ML estimates for possibly hypothetical materials (not calculations):

We ran ML-DD-RSH-CAM on a C_N center in PbSnP₄N₈ (space group R3m, rhombohedral) (remark: further charges may be stable) and found that its (1+/0) defect level above the top of the valence band is 0.47 eV.
We ran ML-DFT-HSE06 on an Al_Zn center in Ti₃Zn₃Cu₆Te₁₃S₁₁ (space group P-1, triclinic) (remark: further charges may be stable) and found that its (1+/0) defect level above the top of the valence band is 0.80 eV.
When a F_Te center in lanthanum oxytelluride (space group I4/mmm, tetragonal) is calculated with ML-r2SCAN with HSE06 band edges (remark: further charges may be stable), the (1+/0) defect level above the top of the valence band is 2.37 eV.
When Rb vacancy in Rb2Fe3O4 (space group P63/mmc) is calculated with ML-r2SCAN+rVV10 with HSE06 band edges (remark: further charges may be stable), the (1+/0) defect level above the top of the valence band is 0.44 eV.